Predictions of a model fitted to DFT for materials that may not exist:

| Crystal | Space group | Theory | Fraction of incident sunlight absorbed by an opaque specimen [%] |
|---|---|---|---|
| rhombohedral intermetallic Y4Cu3Ga | R-3m | ML-DFT-r2SCAN | 45.9 |
| Ba2Ga3Al4Sn | P-4m2 | ML-DFT-r2SCAN | 39.0 |
| cubic intermetallic CaLa3Rh | Pm-3m | ML-DFT-r2SCAN | 41.0 |
| tetragonal intermetallic Hf4ScAg | P4/mmm | ML-DFT-r2SCAN | 42.8 |
| Sr6Ca8InCu2 | Pmc21 | ML-DFT-r2SCAN | 31.6 |
| trigonal lanthanum palladium gallium silicide (La2Pd3GaSi4) | P3 | ML-DFT-r2SCAN | 44.5 |
| orthorhombic titanium vanadium carbide (Ti3VC4) | Cmmm | ML-DFT-r2SCAN | 50.0 |
| orthorhombic intermetallic Ir3AuZn2 | Cmmm | ML-DFT-r2SCAN | 34.3 |
| orthorhombic intermetallic CaPtZn2 | Pnma | ML-DFT-r2SCAN | 39.2 |
| tetragonal Gd4Sc3TiN2O6 | I-4m2 | ML-DFT-r2SCAN | 56.4 |
| Mg3Pd3Al | R-3m | ML-DFT-r2SCAN | 23.8 |
| tetragonal La2HGa4Ge3 | P-4m2 | ML-DFT-r2SCAN | 33.2 |
| tetragonal La6P2TeS3 | P4mm | ML-r²SCAN+rVV10 | 55.1 |
| tetragonal intermetallic LaZnNi3 | I-4m2 | ML-DFT-r2SCAN | 38.1 |
| tetragonal intermetallic Ta5Fe6Ir11 | P4/mmm | ML-DFT-r2SCAN | 41.6 |
| monoclinic intermetallic MnPd3Cu4 | C2/m | ML-DFT-r2SCAN | 35.7 |
| orthorhombic intermetallic V2MnIr3 | Cmmm | ML-DFT-r2SCAN | 36.6 |
| orthorhombic barium iridium vanadium silicide (Ba2IrV4Si3) | C222 | ML-DFT-r2SCAN | 50.4 |
| monoclinic hafnium zirconium carbide (Hf5ZrC6) | C2/m | ML-DFT-r2SCAN | 51.5 |
| Hf3Cu4Ge2 | P-62m | ML-DFT-r2SCAN | 48.5 |
| hexagonal Ta4GaC2O | P-6m2 | ML-DFT-r2SCAN | 39.5 |
| ScAgPt2 | Cmmm | ML-DFT-r2SCAN | 41.3 |
| tetragonal HoTm7Mg7Sn8Bi | I4/mmm | ML-DFT-r2SCAN | 49.7 |
| Pd6In2P | P-62m | ML-DFT-r2SCAN | 41.0 |